formula & functional & remark & formation energy [eV/atom] \\
\hline
Si0.74Sc0.18La0.08Ox glass & ML-r²SCAN & a learned potential made the glass & -3.10 \\
Mg-Si-Ta-O-N glass (cation ratio Mg:Si:Ta = 39:39:22, N/(N+O) = 0.05) & ML-r²SCAN & a learned potential made the glass & -2.84 \\
La-Si-O-N glass (cation ratio La:Si = 71:29, N/(N+O) = 0.09) & ML-r²SCAN & a learned potential made the glass & -3.28 \\
amorphous Ge29Si30Ga14S27 & ML-r2SCAN+D3 & a learned potential made the glass & -0.26 \\
amorphous Al91Sc9 oxide & ML-r²SCAN & a learned potential made the glass & -3.16 \\
amorphous Si76Ta24 oxide & ML-r²SCAN & a learned potential made the glass & -2.93 \\
Ge–Si–As–Se glass (2 at.% Ge, 10 at.% Si, 26 at.% As and 62 at.% Se) & ML-r2SCAN+D3 & a learned potential made the glass & -0.14 \\
amorphous Si70Y20La10 oxynitride with 29% N & ML-r²SCAN & a learned potential made the glass & -2.58 \\